Estimates, from a fitted model

Columns: ML-estimated volume per atom [Å³/atom]; ML-estimated hardness [GPa]
Ir₀.₄Co₀.₆O₂ 10.0, 11.7
YbSiNi3 13.5, 6.2
K₄B₂O₅ 15.8, 2.14
CsV₂FeCuO₈ 14.8, 5.5
La₄CuBi₂S₁₀ 24, 2.70
P4/nmm NbCr₀.₉₈Mn₀.₀₂N 11.3, 13.4
La₁.₉₂Y₀.₀₈Fe₂S₅ 21, 2.86
CsTiBiO₄ 18.8, 3.29
La₄B₅Br₂ 19.4, 5.8
K2Na2As2H6O3F10 12.8, 1.34
Eu₅As₂Pd 30, 1.96
ScH₃I₃N 24, 1.27
Ba₂Tb₅BrO₉ 16.8, 6.4
AuSeBr₇ 33, 0.57
La₀.₂₃Tb₀.₇₇CuSi 19.2, 4.70
La₃AlP₂O₃ 18.7, 6.3
Au₂Ho₂Sn 23, 4.04
P₀.₉₂As₀.₀₈ 20, 4.12
Y3Ag2HgSbO9 14.1, 6.3
Co₂AsIO₄ 16.0, 4.27
CeMgBi₂ 30, 1.73
Co14LuNi2Rh2 12.3, 3.68
Bi2Yb3HO8 13.5, 6.1
Rb8Sn44 33, 1.09
Sb2TlCd3Br3 31, 1.11
Zn2GeAs4 22, 4.65
GeBr3 34, 0.52
AgMg₂AlTe₄ 31, 1.65
BaSr₄Co₂N₄ 22, 3.99
LuNi2Cu 14.4, 5.01
Mg(GaH)₂ 13.0, 2.79
AgPWO₆ 12.7, 4.42